Cu$_3$AlTe$_4$ (copper aluminum telluride) in I$\bar{4}$2m, No. 121 by ML-r²SCAN+rVV10 => ΔE$_f$ -0.2 eV atom⁻¹
interface of In$_{0.1875}$Al$_{0.75}$Ga$_{0.0625}$P with In$_x$Ga$_{1-x}$As (x = 0.25), strained to Al$_{0.375}$Ga$_{0.625}$As (001) by ML-HSE06+SOC (remark: this method failed a lab check) => barrier height for electrons going from the first layer to the second layer -0.1 eV